compound & functional & valence band step from the substrate to the film [eV] \\
\hline
lead selenide (110)/silicon(111) heterostructure & ML-r2SCAN+rVV10 with HSE06 band edges & 0.0 \\
molybdenum trioxide (100)/silicon triboride (010) heterostructure & ML-r2SCAN+rVV10 with HSE06 band edges & -1.8 \\
P42/ncm AuI(001) on Pm-3m K3OI(100) & ML-r2SCAN+rVV10 with HSE06 band edges & -0.3 \\
I-42d CdGeAs2(101) on Fm-3m NaF(100) & ML-r2SCAN+rVV10 with HSE06 band edges & 4.3 \\
lithium oxide (111)/Ba$_4$As$_2$O(001) heterostructure & ML-r2SCAN+rVV10 with HSE06 band edges & -2.4 \\
silicon(100)/manganese phosphorus trisulfide (001) heterostructure & ML-r2SCAN+rVV10 with HSE06 band edges & 1.6 \\
tin dioxide (100)/potassium fluoride (100) heterostructure & ML-r2SCAN+rVV10 with HSE06 band edges & 0.0 \\
La$_4$Ti$_3$O$_{12}$(10-14)/copper tantalum sulfide (110) heterostructure & ML-r2SCAN+rVV10 with HSE06 band edges & -1.7 \\
lead sesquioxide (10-1)/barium fluoride (111) heterostructure & ML-r2SCAN+rVV10 with HSE06 band edges & 3.0 \\
R3m InSe(0001) on I41/amd BaCu2O2(100) & ML-r2SCAN+rVV10 with HSE06 band edges & -0.5 \\
InGaAs$_2$(100) [zincblende (110)]/thorium oxysulfide (001) heterostructure & ML-r2SCAN+rVV10 with HSE06 band edges & 1.7 \\
calcium carbonate (10-11)/lithium niobite (0001) heterostructure & ML-r2SCAN+rVV10 with HSE06 band edges & -4.3 \\
iron diarsenide (001)/6H silicon carbide (0001)B heterostructure & ML-r2SCAN+rVV10 with HSE06 band edges & 1.0 \\
Cs$_2$P$_3$(111)/sodium fluoride (100) heterostructure & ML-r2SCAN+rVV10 with HSE06 band edges & 5.6 \\
MgO$_2$H$_2$(0001)/Ca$_2$Ga$_2$O$_5$(010) heterostructure & ML-r2SCAN+rVV10 with HSE06 band edges & -0.5 \\
strontium titanate (110)/cubic zinc sulfide (110) heterostructure & ML-r2SCAN+rVV10 with HSE06 band edges & -1.8 \\